Estimates, from a fitted model

Columns: ML-estimated band gap [eV]; ML-estimated volume per atom V₀ [Å³]; ML-estimated formation enthalpy [eV per atom]
Ga₂Al₄K₃As₇ = 1.6 25.0 -0.62
Nd₅O₁₀Te₂Br₃ = 3.7 18.61 -2.80
AgGaGe₀.₄Sn₀.₆S₄ = 2.5 22.8 -0.60
InCsO₂ = 3.5 19.82 -1.77
NdNb2BiO8 = 3.4 13.56 -2.78
Y₀.₁₉Ga₁.₈₁O₃ = 5.0 10.50 -2.41
La0.15Y1.85Se3 = 1.8 26.0 -2.14
MgGeSeO6 = 4.8 10.44 -1.72